Calculated results with some random noise added

crystal; symmetry; case; functional; remark; result
monoclinic HfO2; -; complex of Sc substituting for Hf and a Ti atom occupying a Hf site; approximate HSE06; the host may rearrange around Sc_Hf–Ti_Hf(+1); stabilization energy of the pair in Sc_Hf(0) + Ti_Hf(+1) → Sc_Hf–Ti_Hf(+1) 0.2 eV
β-Ga2O3; C2/m; zirconium at a gallium site beside substitutional nitrogen on the oxygen sublattice; approximate HSE06; -; ε(+1/0) above the valence band maximum 2.17 eV
wurtzite AlN; -; one C atom in place of a host N atom directly beside C substituting for N; approximate HSE06; -; pair binding energy at total charge +2 2.03 eV
θ-Al2O3; -; Mg occupying one Al site as a nearest neighbour of a single Al vacancy; approximate HSE06; "Mg_Al–v_Al(-3) may not be converged; Mg_Al–v_Al(-4) may not be converged; Mg_Al–v_Al can rearrange into a lower defect"; -3/-4 thermodynamic level (from VBM) 2.63 eV
4H-carborundum; -; vanadium atom occupying a silicon lattice site adjacent to a carbon vacancy defect; approximate HSE06; -; pairing energy (positive if bound) for vanadium_Si[1-] + Vac_C[1-] -> (vanadium_Si-Vac_C)[2-] 2.81 eV
silicon; -; N_Si-O_i pair; approximate HSE06; -; charge transition level (+1/0) below the conduction band minimum 0.86 eV
Hf0.5Zr0.5O2 in hafnia's polar orthorhombic form, with Hf and Zr in alternate (001) planes; -; Al_Hf substitutional defect adjacent to W occupying one Hf site; approximate HSE06; -; ε(0/-1) above the valence band maximum 3.65 eV
sinoite (Si2N2O); -; complex of substitutional F on the O sublattice and P at a Si site; approximate HSE06; -; ε(+2/+1) above the valence band maximum 1.61 eV